Estimates only: a machine-learned model predicted what each named method would give, and no value below is a calculation or measurement. Some random noise has been added.

If ML-predicted r2SCAN+rVV10 is used for Sb(0001) bonded to YB6(111) (calcium hexaboride structure) with N at a coverage of 0.86 ML in between (remark: this method has passed no lab check, and failed one on pairs that react), the resulting relaxed work of separation is 0.4 J/m².
The ML-predicted HSE06 value of the cumulative binding energy for the SiMg2V complex in Ge (Fd-3m) (remark: all defects neutral) is 2.77 eV.
The defect-defect binding energy that ML-predicted HSE06 assigns to Sc at an interstitial site as a nearest neighbour of P substituting for S in bulk 2H-WS2 (remark: all defects neutral) is 2.1 eV.
For the segregation energy per atom (most stable interface position minus a position inside the semiconductor) for one B atom in place of a host Si atom in the interfacial region of AuCu/Si(001) (remark: an idealized interface), the ML-predicted r2SCAN value is about -0.1 eV.
In ML-predicted HSE06, the binding energy (drop in energy from two distant neutral defects to one neutral pair) associated with an interstitial Ti atom and an interstitial Ru atom side by side in diamond is 4.7 eV.
We consider interstitial O and Cd at a site normally held by Zn side by side in wurtzite ZnO, for which the ML-predicted HSE06 neutral-state binding energy is about 0.0 eV.
Estimated pairwise binding energy for one S atom in an interstitial position and F at an interstitial site side by side in polar orthorhombic HfO2 (remark: all defects neutral) (ML-predicted HSE06): 1.3 eV.
With the ML-predicted HSE06 functional, the neutral-pair binding energy for a pair of adjacent defects in bulk 2H-MoS2 comprising the Mo vacancy and one Hf atom in an interstitial position works out to about 5.9 eV.
The table lists the ML-predicted r2SCAN best-site segregation energy for a single S atom replacing Si at the Si(111) face beneath a layer of Li (bcc) (remark: an idealized interface) as about -3.3 eV.
In ML-predicted HSE06, the binding energy associated with the nearest-neighbour pair of substitutional Cl on the N site and substitutional Ag on the Al site in wurtzite AlN (remark: all defects neutral) is 5.8 eV.
Question: For the Na(110)/ZrO2(111) (baddeleyite structure) junction incorporating Mg impurities at 1.4e15 cm⁻² (remark: this method failed a lab check: a work of adhesion's change between two substrates), what is the film-substrate work of separation (including relaxation, with the impurity remaining on the surface where it is more stable) in ML-predicted r2SCAN+rVV10? Answer: 0.6 J/m².
The entry for the Zn_Si substitutional defect at the interface of YGe on Si(110) (remark: an idealized interface) records the ML-predicted r2SCAN dopant segregation energy (positive if the dopant prefers the semiconductor interior to every interface site) as -2.1 eV.
The ML-predicted HSE06 prediction for the binding energy (separated minus paired, all defects neutral) of a pair of adjacent defects in silicon comprising a substitutional Hf atom and the N_i defect is 2.20 eV.
